These calculated values have been blurred a little, so none is exact

2H-WS2 (space group P63/mmc), N on S's site next to a vacancy of W | approximate HSE06 | binding energy (positive if they attract) (N_S(-1) + v_W(0) → N_S–v_W(-1)): 0.26 eV
bixbyite In2O3 (space group Ia-3, cubic), indium-site molybdenum adjacent to oxygen-site nitrogen | approximate HSE06 | binding energy (positive if they attract) (Mo_In(+2) + N_O(0) → Mo_In–N_O(+2)): 1.67 eV
beta-Si3N4, silicon-site germanium adjacent to silicon-site hafnium | approximate HSE06 | binding energy (positive if they attract) (Ge_Si(-2) + Hf_Si(0) → Ge_Si–Hf_Si(-2)): 0.14 eV
diamond-cubic Ge (space group Fd-3m), Ga on Ge's site next to In on Ge's site | approximate HSE06 | binding energy (positive if they attract) (Ga_Ge(-1) + In_Ge(-1) + h⁺ → Ga_Ge–In_Ge(-1)): -0.01 eV